Estimates, from a fitted model

# ML-estimated band gap [eV]; ML-estimated volume per atom [Å³]
K2Dy2TeBr6Cl6 = 3.07 32.0
Eu0.84Sr0.16MnO3 = 1.32 11.50
Cs2CdGeTe4 = 1.43 39.0
ErSeCl = 3.11 27.9
Rb3TaO4 = 4.65 21.2
orthorhombic H2Se (space group Pbcm) = 4.13 16.89
Nd2Ti0.05Hf1.95O7 = 4.67 13.68
orthorhombic SmGaO3 (space group Pnma) = 4.94 11.32
CsSn0.94Ge0.06Br3 = 1.79 38.5
Li3NiS4 = 0.98 16.61
ScCuPS3 = 1.72 18.68
tetragonal FeZnAsO (space group P4/nmm) = 0.50 14.65
CuAl0.1Ga0.9Te2 = 1.35 26.9
Mn0.38Zn0.62GeN2 = 2.73 11.93
Sc0.42Ga0.58N = 3.63 11.98
CuPO3 = 3.62 12.66